Machine-learning estimates for real and hypothetical materials (not simulated directly)

(011)-oriented AcLaRb₂Se₄ surface (P2/m), from the bulk band edges
functional: ML-HSE06
IP: 4.95 eV

CdZnP4 (Pc), (110) surface, from the bulk band edges
functional: ML-r2SCAN
IP: 5.02 eV

(110)-oriented Ag₂Mo₂O₇S surface (I4̄2m), from the bulk band edges
functional: ML-r²SCAN+U
IP: 6.30 eV

(101̄0)-oriented Al₂C₂Mg surface (P3̄m1), from the bulk band edges
functional: ML-r2SCAN
IP: 3.33 eV